Predictions of a model fitted to DFT for materials that may not exist (not first-principles results)

We ran ML-r2SCAN+rVV10 on SrLaTa2O3N3 (P1) and found that its formation energy per atom is -2.53 eV/atom.
When AgLaOS(001) with a Lu2WO6(001) overlayer is calculated with ML-r2SCAN+rVV10 (remark: this method failed a lab check), the interfacial work of separation is 1.14 J m⁻².
We ran ML-r2SCAN+D4 on a (0001) slab of GaTiTe3Br (P-3m1) and found that its E_surf is 0.07 J m⁻².
We ran ML-DFT (r2SCAN) on Ga10Te3Ni3 (Cmmm) and found that its estimated VBM–CBM gap is 0.00 eV.
We ran ML-r2SCAN+rVV10 on a neutral missing selenium atom in Li2SbSe3 (P-1) (selenium chemical potential at its upper limit) and found that its formation energy E_f is 0.60 eV.
When intermetallic Pd3Au2Zn4 (C2/m) is calculated with ML-DFT (r2SCAN), the incompressibility is 150 GPa.
When a (01-12) slab of Ni2Cr2Si2O9 (P-3c1) is calculated with ML-r2SCAN+U, the ionization potential is 6.03 eV.
We ran ML-DFT (r2SCAN) on W0.35Ta0.34Mg0.26Ti0.05O2.26 glass (remark: a learned potential made the glass) and found that its static dielectric constant ε_0 is 13.0.
When monolayer WSi2N4 in contact with V(110) is calculated with ML-r2SCAN+rVV10, the work of separation without relaxation is 1.09 J m⁻².
We ran ML-DFT (r2SCAN) on Er(SeO3)I (P21/c) and found that its m_h* is 1.60 mₑ.
We ran ML-r2SCAN+rVV10 with HSE06 band edges on monolayer WS2 in contact with CoSi2(110) (remark: this method failed a lab check) and found that its n-type Schottky barrier is 0.79 eV.
When the junction between In0.0625Al0.875Ga0.0625N and Ga0.3125Al0.6875N (substrate: GaN(0001)) is calculated with ML-HSE06 with spin–orbit coupling (remark: this method failed a lab check), the valence band lineup (In0.0625Al0.875Ga0.0625N measured from Al0.6875Ga0.3125N) is -0.12 eV.
We ran ML-DFT (r2SCAN) on amorphous Ta63Sr37 oxide (remark: a learned potential made the glass) and found that its static dielectric constant ε_0 is 15.1.
We ran ML-DFT (r2SCAN) on NiHf7O16 (C2/c) and found that its ε(0) is 22.0.
When a boron-on-hydrogen antisite defect in Mg2(BO3)(OH) (P21) is calculated with ML-hybrid DFT (HSE06) (remark: further charges may be stable), the (0/1−) thermodynamic transition level above the valence band edge is 5.76 eV.
We ran ML-DFT (r2SCAN) on the interface between Cu3Be and a-Al2O3 (remark: a learned potential made the glass; this method failed a lab check) and found that its eWF is 4.07 eV.
We ran ML-DFT (r2SCAN) on LaAlInOxNy glass (La:Al:In = 34:34:32, O:N = 87:13) (remark: a learned potential made the glass) and found that its static dielectric constant ε_0 is 17.8.
When the interface between Ta3Pt and a-SiO2 is calculated with ML-DFT (r2SCAN) (remark: a learned potential made the glass), the ideal work of separation with unrelaxed surfaces is 2.05 J m⁻².
When Ca3AlGaSiSb (P-3c1) is calculated with ML-DFT (r2SCAN), the formation energy per atom is -0.66 eV/atom.
When Fm-3m MgSe(100) on Pm-3m SrTiO3(100) is calculated with ML-r2SCAN+rVV10 with HSE06 band edges, the valence band lineup (MgSe measured from SrTiO3) is 2.39 eV.
We ran ML-r2SCAN+rVV10 on plutonium technetium mercury iodide (PuTc2Hg2I8) (R3m) and found that its m_h* is 4.2 mₑ.
When nickel rhodium germanide (Ni2RhGe) (Fmmm) is calculated with ML-DFT (r2SCAN), the plasma frequency ω_p is 2.84 eV.
We ran ML-r2SCAN on a learned potential's paths on Zr_i diffusion in calcium zirconium tantalum oxide (Ca3Zr2Ta2O12) (P-1) (ion charge: 1, path: the easiest) and found that its diffusion energy barrier is 1.88 eV.
We ran ML-r2SCAN+rVV10 on La0.74Hf0.26O1.63 glass (remark: a learned potential made the glass) and found that its Young's modulus E is 90 GPa.